Calculated results with some random noise added

B1 MgO, vacancy–Ti complex (VO–TiMg) / approximate HSE06 / association energy (Ti_Mg (q = +1) + V_O (q = +1) → (Ti_Mg-V_O) (q = +2), energy released on pairing): -0.69 eV
wurtzite GaN, H–Sn complex (H_i–Sn_Ga) / approximate HSE06 / association energy (Fermi energy at mid-gap, energy released on pairing): -0.67 eV
alpha-Al2O3 (R-3c), Ti–Ca complex (TiAl–CaAl) / approximate HSE06 / acceptor level (0/1−) below Ec: 3.53 eV
monoclinic ZrO2 (P21/c), Si on Zr's site next to interstitial F / approximate HSE06 (remark: Si_Zr–F_i(+1) can rearrange into a lower defect; the host may rearrange around Si_Zr–F_i(0); Si_Zr–F_i can rearrange into a lower defect; the host may rearrange around Si_Zr–F_i(+1)) / donor level (1+/0) above Ev: 0.59 eV
zinc-blende ZnS (F-43m), H–vacancy complex (H_i–V_Zn) / approximate HSE06 (remark: the host may rearrange around v_Zn–H_i(+1)) / association energy (V_Zn (q = 0) + H_i (q = +1) → (V_Zn-H_i) (q = +1), energy released on pairing): 1.54 eV
o-HfO2 (Pca2_1), Si–Al complex (SiHf–AlHf) / approximate HSE06 / association energy (neutral pair from neutral constituents, energy released on pairing): 0.78 eV
zircon (ZrSiO4), N–La complex (NO–LaZr) / approximate HSE06 / association energy (La_Zr (q = -1) + N_O (q = 0) → (La_Zr-N_O) (q = -1), energy released on pairing): 0.14 eV
beta-Si3N4, P–Mg complex (PSi–MgSi) / approximate HSE06 / donor level (1+/0) above Ev: 0.27 eV
W (Im-3m), O_i migration, bcc / approximate r2SCAN / migration barrier in all three dimensions: 0.03 eV
HfZrO4 (Pc), N on O's site next to Ta on Hf's site, an ordered alloy / approximate HSE06 (remark: some electrons of N_O–Ta_Hf(-5) may be the host's own; N_O–Ta_Hf(-5) may not be converged; some electrons of Ta_Hf(-4) may be the host's own) / association energy (N_O (q = -1) + Ta_Hf (q = -4) → (N_O-Ta_Hf) (q = -5), energy released on pairing): -0.19 eV
4H-SiC, S–O complex (SC–OC) / approximate HSE06 / association energy (Fermi energy at mid-gap, energy released on pairing): -0.06 eV
3C-GaP, O–N complex (OP–NP) / approximate HSE06 / association energy (N_P (q = 0) + O_P (q = 0) → (N_P-O_P) (q = 0), energy released on pairing): 0.16 eV